Values estimated by a neural network (not simulated directly).

- Mn2H18C18N8O9 in P21: ML-r2SCAN+rVV10 ΔE_f -0.36 eV per atom
- NO2F in C2/c: ML-r²SCAN ΔE_f -0.41 eV per atom
- CaSn6GeS8 in P4/mmm: ML-HSE06 estimated VBM–CBM gap 0.03 eV
- Li3Ni2Al4 in P-3m1: ML-r²SCAN shear modulus 63 GPa
- Zr2PtIn2 in P4/mbm: ML-r²SCAN B_0 122 GPa
- Sc6Al4Zn3Rh13 in P4/mmm: ML-r²SCAN unscreened plasma frequency 3.81 eV
- TlBTe2 in I4/mcm, at 300 K: ML-r2SCAN+rVV10 lattice thermal conductivity without isotope scattering 0.72 W m-1 K-1
- amorphous Al-Si-O-N (cation ratio Al:Si = 57:43, N/(N+O) = 0.34): ML-r²SCAN (remark: a learned potential made the glass) ΔE_form -2.32 eV per atom
- Ti2Ta2Mo (001) in C2/m: ML-r²SCAN electron work function 3.74 eV
- Ti6CuCo2 in Fmmm: ML-r²SCAN estimated VBM–CBM gap 0.00 eV
- Ti12AlGe2B5Pd10 in Cmcm: ML-r²SCAN B_0 174 GPa
- amorphous Nb–Co (67 at.% Nb and 33 at.% Co): ML-r²SCAN (remark: a learned potential made the glass; the modulus is about 15% above a fully relaxed glass's) elastic modulus 124 GPa
- Sr2TaFe5C4O19 in P-1: ML-PBEsol+U electronic part of the relative permittivity (ε_el) 4.03
- K2NaRu(CN)6 (010) in P21/c, from the bulk band edges: ML-r²SCAN ionization potential 6.62 eV
- Fe3N3H2 in Cm: ML-r²SCAN shear modulus 28.6 GPa
- AlGaAs2(110)–Zr2Ga interface: ML-r2SCAN with HSE06 band edges (remark: this method failed a lab check) n-SBH 0.69 eV
- Li2TiSe3 in Cmc21, (010) surface: ML-r²SCAN surface energy σ 0.29 J/m^2
- Mn2Rh6B (111) in Fm-3m: ML-r²SCAN electron work function 4.91 eV
- Ra2UO2(PO4)2 in C2/m, (131) surface, from the bulk band edges: ML-r²SCAN ionization potential 6.96 eV
- Fm-3m LaH2(111) on P-3m1 La2O3(0001): ML-r2SCAN+rVV10 with HSE06 band edges (remark: this method failed a lab check) n-SBH 1.05 eV
- amorphous Ge–As–Te–Se (8 at.% Ge, 37 at.% As, 11 at.% Te and 44 at.% Se): ML-r2SCAN+D3 (remark: a learned potential made the glass) ΔE_form -0.02 eV per atom
- La0.5Bi0.5Al0.25Sc0.75O3/KTa0.5Nb0.5O3 on SrTiO3(001): an ML model of a dielectric-dependent hybrid + spin-orbit coupling (remark: this method failed a lab check) VBO (La0.5Bi0.5Al0.25Sc0.75O3 − KTa0.5Nb0.5O3) 1.10 eV
- Li5Au6Ge (105) in Immm: ML-r²SCAN electron work function 3.90 eV
- InAlAs2(110)–TaNi3 interface: ML-r²SCAN interface energy 1.05 J/m^2
- amorphous ZrWOx (Zr:W = 73:27): ML-r2SCAN+rVV10 (remark: a learned potential made the glass) per-atom formation energy -3.18 eV per atom
- PI21N7Cl3 in I41/acd: ML-r2SCAN and r2SCAN+rVV10 static k value 12.1
- RbAlSiTe4 in Cm: ML-r²SCAN hole mass 0.83 m_0
- SrMgF4 in Cmc21, S on F's site: ML-r2SCAN with HSE06 band edges (remark: further charges may be stable) acceptor ionization energy (0/-1) 4.53 eV
- Sc6In4Sn2Bi4Rh7 in Amm2: ML-r²SCAN shear modulus 44.0 GPa
- amorphous HfPSiOx (Hf:P:Si = 39:35:26): ML-r2SCAN+rVV10 (remark: a learned potential made the glass) per-atom formation energy -3.04 eV per atom
- Cs2VF6 in Immm: ML-r2SCAN+U and HSE06 electronic part of the relative permittivity (ε_el) 2.13
- LaZn5(10-10) on top of monoclinic ZrO2(110): ML-r2SCAN+rVV10 with HSE06 band edges (remark: this method failed a lab check) n-SBH 0.89 eV